ML-r2SCAN meta-GGA predicts that Nd2GeS (space group C2/c) has a shear modulus G of 44.9 GPa. ML-r²SCAN+rVV10 predicts that K6BaI8 (space group Fm-3m) has a shear modulus G of 6.3 GPa. ML-r2SCAN meta-GGA predicts that Ni9Hf2Se (space group P4/mmm) has a shear modulus G of 82 GPa. ML-r²SCAN+rVV10 gives Ba3Ca3MnCd2S9 (space group Cmcm) a shear modulus G of 28.3 GPa. ML-r2SCAN meta-GGA predicts that Ba5Pd6 (space group Cmmm) has a shear modulus G of 15.4 GPa. ML-r²SCAN+rVV10 predicts that ZrSi2Bi2CO7 (space group P1) has a shear modulus G of 49 GPa. ML-GGA-PBEsol predicts that CuV4Al3Ta4 (space group Pmm2) has a shear modulus G of 68 GPa. ML-r²SCAN+U gives AgGeSbO5 (space group C2/c) a shear modulus G of 46.4 GPa. ML-r2SCAN meta-GGA gives Ba3Ra2Si10N10O10 (space group Pbcn) a shear modulus G of 57 GPa. ML-r2SCAN meta-GGA gives Y2PtSi2 (space group C2/m) a shear modulus G of 66 GPa. ML-r²SCAN+rVV10 predicts that ScSiBi5Sb (space group P-1) has a shear modulus G of 13.2 GPa. ML-r2SCAN meta-GGA predicts that W16Y15Pa (space group Immm) has a shear modulus G of 44.8 GPa. ML-r2SCAN meta-GGA predicts that ZrZn2Na2S5 (space group Cmc2_1) has a shear modulus G of 21.1 GPa. ML-r2SCAN meta-GGA gives SnPd2Mg (space group I4/mmm) a shear modulus G of 40.6 GPa. ML-r²SCAN+rVV10 gives AlCdSiAs3 (space group Cm) a shear modulus G of 36.1 GPa. ML-r2SCAN meta-GGA predicts that VHf2O (space group P6_3/mmc) has a shear modulus G of 88 GPa.